Machine-learning estimates, not calculations

According to ML-r2SCAN+rVV10, Ir(001) deposited on LaInO3(100) (remark: this method failed a lab check: a work of adhesion's change between two substrates) has an interfacial work of separation of 2.42 J m⁻².